{"compound": "orthorhombic beryllium tin phosphide (BeSnP2)", "space_group": "Pnma", "method": "ML-r2SCAN", "electronic part of the relative permittivity (ε_el)": 10.6}
{"compound": "triclinic C24H28N2", "space_group": "P-1", "method": "ML-r2SCAN", "electronic part of the relative permittivity (ε_el)": 2.93}
{"compound": "triclinic SrTm2Zn2Pd6O18", "space_group": "P-1", "method": "ML-r2SCAN", "electronic part of the relative permittivity at the r²SCAN level": 7.77}
{"compound": "Rb3La2I3O12", "space_group": "P21", "method": "ML-HSE06", "electronic part of the relative permittivity (ε_el)": 3.14}
{"compound": "PbSn15S32", "space_group": "R-3m", "method": "ML-r2SCAN", "electronic part of the relative permittivity (ε_el)": 6.92}
{"compound": "TiSe15O32", "space_group": "Cm", "method": "ML-r2SCAN", "electronic part of the relative permittivity at the r²SCAN level": 4.18}
{"compound": "orthorhombic SrYAuTe2S", "space_group": "Cmcm", "method": "ML-r2SCAN", "electronic part of the relative permittivity at the r²SCAN level": 8.7}
{"compound": "cubic calcium lutetium oxide (Ca3Lu2O6)", "space_group": "I-43m", "method": "ML-r²SCAN+U", "electronic part of the relative permittivity (ε_el)": 3.64}
{"compound": "orthorhombic yttrium silver hafnium sulfide (YAgHfS4)", "space_group": "Imma", "method": "ML-r2SCAN", "electronic part of the relative permittivity (ε_el)": 6.98}
{"compound": "rhombohedral gadolinium indium oxide (Gd3InO6)", "space_group": "R-3", "method": "ML-PBEsol", "electronic part of the relative permittivity (ε_el)": 4.42}
{"compound": "orthorhombic calcium magnesium oxide (CaMgO2)", "space_group": "Pmmn", "method": "ML-r2SCAN", "electronic part of the relative permittivity (ε_el)": 3.39}
{"compound": "orthorhombic lithium tantalum oxide (Li2TaO3)", "space_group": "Pmc21", "method": "ML-HSE06", "electronic part of the relative permittivity (ε_el)": 4.80}